{"compound": "triclinic Ba2NdTaO6 (011)", "space_group": "P1, no. 1", "method": "ML-RPBE", "CO adsorption energy (RPBE) [eV]": -0.68}
{"compound": "tetragonal Nb2Ir2GaSb", "space_group": "I-42d, no. 122", "system": "tungsten on the antimony site, Δμ at the growth limit of lowest defect ΔHf", "method": "ML-r2SCAN with HSE06 band edges", "remark": "further charges may be stable", "midgap formation energy [eV]": 1.87}